| formula | symmetry | theory | result |
|---|---|---|---|
| YCrAs₃ | Pmc2₁ | ML-r²SCAN+rVV10, quasi-harmonic to first order | r²SCAN orientation-averaged coefficient of linear thermal expansion at 300 K 13.1 10⁻⁶/K |
| MgSe | P6₃mc | ML-r²SCAN+rVV10 | mean linear CTE at 300 K 5.2 10⁻⁶/K |
| CdSe | F4̄3m | ML-r2SCAN meta-GGA | mean linear CTE at 300 K 4.1 10⁻⁶/K |
| TiB₂ | P6/mmm | ML-r²SCAN, quasi-harmonic to first order | r²SCAN orientation-averaged coefficient of linear thermal expansion at 300 K 5.1 10⁻⁶/K |
| Mg2PSe | Cm | ML-r²SCAN+rVV10, quasi-harmonic to first order | r²SCAN orientation-averaged coefficient of linear thermal expansion at 300 K 10.2 10⁻⁶/K |
| HfGe₂ | P6₂22 | ML-r2SCAN meta-GGA | mean linear CTE at 300 K 11.5 10⁻⁶/K |
| Na₉Li₃WN₄O₆ | P4mm | ML-r²SCAN, quasi-harmonic to first order | r²SCAN orientation-averaged coefficient of linear thermal expansion at 300 K 25.1 10⁻⁶/K |
| Ge₅Sb₄ | P6₃/mcm | ML-r2SCAN meta-GGA | mean linear CTE at 300 K 11.8 10⁻⁶/K |